compound & space group & case & theory & remark & result \\
\hline
Rh$_{6}$BaGe$_{4}$ & P$\bar{6}$m2, No. 187 & neutral v$_{\mathrm{Rh}}$ defect, Rh-rich conditions & ML-DFT-r2SCAN & - & formation energy 1.33 eV \\
Ta2Pd3S8 & Pbam & Pd and Ta on each other's sites, charge: 0 & ML-DFT-r2SCAN & - & energy to exchange two nearby atoms 2.58 eV \\
MoSi$_{2}$N$_{4}$ monolayer/Ru (10$\bar{1}$0) interface & - & - & ML-r2SCAN+rVV10 with HSE06 band edges & this method failed a lab check & electron barrier 0.13 eV \\
CsRbSb2S6 & P321 & - & ML-DFT-HSE06 & - & predicted band gap 2.45 eV \\
In$_{0.3125}$Ga$_{0.6875}$Sb/AlAs$_{0.125}$Sb$_{0.875}$ grown on In$_{0.875}$Al$_{0.125}$As(110) & - & - & ML-HSE06 + SOC & this method failed a lab check & hole barrier from the first layer into the second 0.67 eV \\
BaZnSi$_{3}$Bi$_{2}$As$_{8}$ & I4mm, No. 107 & - & ML-r2SCAN+rVV10 & - & shear modulus 25.8 GPa \\
Pb2GeBr6 & P-31m & - & ML-r2SCAN+rVV10 & - & mean electron effective mass 0.45 m_e \\
SnSe monolayer/Al (111) interface & - & - & ML-r2SCAN+rVV10 with HSE06 band edges & this method failed a lab check & electron barrier 0.62 eV \\
Sn$_{3}$Sr$_{3}$Ge$_{16}$BF (10$\bar{1}$4) & R$\bar{3}$m, No. 166 & - & ML-DFT-r2SCAN & - & surface energy 0.95 J/m2 \\
Cs3AuSn4 & Pmmn & Sb on Sn's site & ML-DFT-HSE06 & further charges may be stable & transition level above valence band (+1/0) 0.92 eV \\
ZrMnBa$_{2}$Se$_{5}$ & Cmc2$_{1}$, No. 36 & - & ML-r2SCAN+rVV10 & - & hole mass 2.96 m_e \\
LaNbO$_{4}$ (010)/Mg$_{3}$P$_{2}$ (110) heterojunction & - & - & ML-r2SCAN+rVV10 with HSE06 band edges & - & valence offset (film less substrate) -3.20 eV \\
PbZr$_{0.75}$Sn$_{0.25}$O$_{3}$/LaScO$_{3}$ grown on AgTa$_{0.75}$Nb$_{0.25}$O$_{3}$(001) & - & - & an ML model of a dielectric-dependent hybrid + SOC & this method failed a lab check & electron barrier from the first layer into the second 2.32 eV \\
Fr$_{4}$O (100) & I4$_{1}$/amd, No. 141 & - & ML-r2SCAN+rVV10 & - & work function 1.86 eV \\
GaMg$_{2}$AgTe$_{4}$ & I$\bar{4}$2m, No. 121 & Li$_{\mathrm{Mg}}$ defect, growth conditions giving the lowest defect formation energy & ML-r2SCAN+rVV10 with HSE06 band edges & further charges may be stable & formation energy with Fermi level in mid gap 0.08 eV \\
Ga$_{2}$AlTa$_{3}$ & P4/mmm, No. 123 & - & ML-DFT-r2SCAN & - & shear modulus 78 GPa \\
IrPb$_{2}$O$_{6}$ (010) & Pbcn, No. 60 & - & ML-DFT-r2SCAN & - & surface energy 0.60 J/m2 \\
Mg$_{2}$Gd$_{2}$O$_{5}$ & Cmcm, No. 63 & - & ML-DFT-r2SCAN & - & shear modulus 73 GPa \\
Au(111) on Ta3N5(110) (pseudobrookite structure) & - & - & ML-r2SCAN+rVV10 & this method failed a lab check & work of separation 1.06 J/m² \\
amorphous Al89Ni11 oxide & - & - & ML-DFT-r2SCAN & a learned potential made the glass & predicted gap with tail states 3.54 eV \\
β-Ga$_{2}$O$_{3}$/β-Al$_{0.5}$In$_{0.5}$GaO$_{3}$ grown on β-Al$_{1.25}$Ga$_{0.75}$O$_{3}$(001) & - & - & an ML model of a dielectric-dependent hybrid + SOC & this method failed a lab check & electron barrier from the first layer into the second -0.13 eV \\
Fe$_{3}$TaS$_{4}$ & P$\bar{4}$3m, No. 215 & - & ML-DFT-HSE06 & - & predicted band gap 1.55 eV \\
Zr$_{2}$PdAgF$_{11}$ (100) & C2/m, No. 12 & from the bulk band edges & ML-DFT-r2SCAN & - & ionization energy 7.08 eV \\
BaMnPI & P4/nmm & - & ML-r2SCAN+rVV10 & - & bulk modulus 35.2 GPa \\
As$_{22}$S$_{22}$Si$_{5}$Te$_{45}$Se$_{6}$ glass & - & - & an ML model of a learned potential & - & density 4.52 g/cm³ \\
ZrZn2 on AlN(0001) & - & - & ML-r2SCAN with HSE06 band edges & this method failed a lab check & electron barrier 2.36 eV \\
Si0.53125Ge0.46875/Si0.90625Ge0.0625Sn0.03125 on Si0.40625Ge0.59375(001) & - & - & ML-HSE06 + SOC & this method failed a lab check & electron barrier from the first layer into the second -0.30 eV \\
HfCu$_{2}$Ba$_{2}$Se$_{5}$ & C2/m, No. 12 & - & ML-DFT-r2SCAN & - & electronic permittivity by r2SCAN 8.6 \\
hexagonal GaN (10$\bar{1}$0)/K$_{3}$AuO (100) heterojunction, lattice match 2 & - & - & ML-r2SCAN+rVV10 with HSE06 band edges & - & valence offset (film less substrate) -0.98 eV \\
Zn0.5625Cd0.4375Se/MgS0.125Se0.75Te0.125 on InP(001) & - & - & ML-HSE06 + SOC & this method failed a lab check & hole barrier from the first layer into the second 0.41 eV \\
MnGe$_{3}$As$_{6}$WO$_{18}$ & P2$_{1}$/c, No. 14 & - & ML-DFT-r2SCAN & - & predicted band gap 1.52 eV \\
MgMnF4 & P21/c & - & ML-r2SCAN+U & - & shear modulus 40.1 GPa \\